Machine-learning estimates, not calculations

1. film of α-Ti3AlC2(0001) on cubic SrTiO3(110): estimated r2SCAN+rVV10 (remark: this method failed a lab check: work of separation) ideal work of separation (W_sep) 2.79 J m⁻²
2. film of cubic BaZrO3(100) on β-KBiS2(10-14): estimated r2SCAN+rVV10 ideal work of separation (W_sep) 1.28 J m⁻²
3. Pb(001)/AlN(10−10): estimated r2SCAN+rVV10 (remark: this method failed its lab check) separation work 0.95 J m⁻²
4. film of cubic TiC(100) on B2 HoMg(100): estimated r2SCAN+rVV10 ideal work of separation (W_sep) 2.45 J m⁻²
5. TiN(001) on NaF(110) (rock salt structure): estimated r2SCAN+rVV10 (remark: this method failed a lab check: a work of adhesion's change between two substrates) separation work 0.72 J m⁻²
6. film of fcc Pd(110) on orthorhombic Ru5Si3(100): estimated r2SCAN+rVV10 ideal work of separation (W_sep) 4.36 J m⁻²
7. film of cementite-type Cr3C(001) on monoclinic HgCdO2(100): estimated r2SCAN+rVV10 (remark: this method failed a lab check: work of separation) ideal work of separation (W_sep) 3.47 J m⁻²
8. Fm-3m LiBr(100) on I41/a BaWO4(001): estimated r2SCAN+rVV10 ideal work of separation (W_sep) 0.74 J m⁻²
9. film of tetragonal Nb3B2(100) on wurtz-stannite Cu2ZnSiS4(110): estimated r2SCAN+rVV10 (remark: this method failed a lab check: work of separation) ideal work of separation (W_sep) 2.54 J m⁻²
10. film of orthorhombic W2C(101) on trigonal BaZnO2(10-10): estimated r2SCAN+rVV10 (remark: this method failed a lab check: work of separation) ideal work of separation (W_sep) 3.27 J m⁻²
11. Pm-3m CuAu3(100) on Fm-3m Co2MnSi(111): estimated r2SCAN+rVV10 ideal work of separation (W_sep) 3.34 J m⁻²
12. film of rhombohedral Bi(0001) on tetragonal Cs2HgO2(101): estimated r2SCAN+rVV10 (remark: this method failed a lab check: work of separation) ideal work of separation (W_sep) 0.22 J m⁻²
13. film of orthorhombic Si2N2O(110) on rhombohedral NaScO2(0001): estimated r2SCAN+rVV10 ideal work of separation (W_sep) 1.54 J m⁻²
14. Fddd TiSi2(001) on P63/mmc C(0001): estimated r2SCAN+rVV10 ideal work of separation (W_sep) 0.38 J m⁻²
15. Fd-3m Ti2C(100) on Fm-3m YSb(100): estimated r2SCAN+rVV10 ideal work of separation (W_sep) 2.06 J m⁻²
16. film of C49 ZrSi2(001) on trigonal Pr2O2S(0001): estimated r2SCAN+rVV10 (remark: this method failed a lab check: work of separation) ideal work of separation (W_sep) 1.23 J m⁻²
17. film of rhombohedral RbDyS2(0001) on orthorhombic BaZnOS(011): estimated r2SCAN+rVV10 ideal work of separation (W_sep) 0.7 J m⁻²
18. film of tetragonal TaO2(110) on hexagonal Re(0001): estimated r2SCAN+rVV10 ideal work of separation (W_sep) 2.31 J m⁻²
19. P4/mmm CuAu(110) on I41/amd LuPO4(100): estimated r2SCAN+rVV10 (remark: this method failed a lab check: work of separation) ideal work of separation (W_sep) 0.67 J m⁻²
20. film of hexagonal ZrNi3(0001) on rhombohedral Al2O3(01-12): estimated r2SCAN+rVV10 (remark: this method failed a lab check: work of separation) ideal work of separation (W_sep) 1.98 J m⁻²
21. film of Heusler Co2FeGa(100) on hexagonal MoSe2(0001): estimated r2SCAN+rVV10 (remark: this method failed a lab check: work of separation) ideal work of separation (W_sep) 1.34 J m⁻²
22. film of trigonal CaMg2Bi2(10-11) on trigonal SrMg2Bi2(10-11): estimated r2SCAN+rVV10 ideal work of separation (W_sep) 0.98 J m⁻²
23. film of fcc Cu(110) on fcc Rh(111): estimated r2SCAN+rVV10 ideal work of separation (W_sep) 3.76 J m⁻²
24. film of rutile IrO2(100) on monoclinic MoO2(010): estimated r2SCAN+rVV10 ideal work of separation (W_sep) 1.17 J m⁻²
25. CuPd(110)/Mo-ended Mo3Si(110): estimated r2SCAN+rVV10 (remark: this method has passed no lab check, and failed one on pairs that react) separation work 4.14 J m⁻²
26. P4/mmm BaNb4O6(001) on Fm-3m ScSe(100): estimated r2SCAN+rVV10 ideal work of separation (W_sep) 1.59 J m⁻²
27. film of hexagonal Nb2GaC(0001) on cubic HfC(100): estimated r2SCAN+rVV10 ideal work of separation (W_sep) 3.58 J m⁻²
28. P63/mmc NbSe2(0001) on Fm-3m Ag(100): estimated r2SCAN+rVV10 ideal work of separation (W_sep) 1.29 J m⁻²
29. film of cubic LaCd(111) on rock-salt LiF(100): estimated r2SCAN+rVV10 (remark: this method failed a lab check: work of separation) ideal work of separation (W_sep) 0.44 J m⁻²
30. film of perovskite Ti3AlC(100) on hexagonal MoN(10-10): estimated r2SCAN+rVV10 ideal work of separation (W_sep) 4.61 J m⁻²
31. film of orthorhombic PdSi(101) on CsCl-type LiTl(110): estimated r2SCAN+rVV10 ideal work of separation (W_sep) 1.83 J m⁻²
32. film of cubic TiRu(110) on rhombohedral RbHoSe2(10-14): estimated r2SCAN+rVV10 (remark: this method failed a lab check: work of separation) ideal work of separation (W_sep) 1.43 J m⁻²